Within ML-r2SCAN+U, As3 Ga1 O9 (Cc, monoclinic) is found to have a minimal lattice thermal conductivity (k_min) of 1.09 W/m·K.
Within ML-DFT-r2SCAN, Mg1 Sn1 Sr1 (P4/nmm, tetragonal) is found to have a formation energy with SOC of -0.68 eV/atom.
Mg2CrO5 (P4/mmm) was studied in ML-r2SCAN+U, where its magnetization equals 0.002 T.
Within ML-DFT-r2SCAN, Ag2 Ca1 Ru2 (P4/mbm, tetragonal) is found to have an Im ε_inter at ħω = 0.5 eV of 38.1.